Estimated by a model fitted to DFT

## IrGe₄(0001)/Be(0001) stack
ML-r²SCAN+rVV10 results
W_sep: 2.54 J m⁻²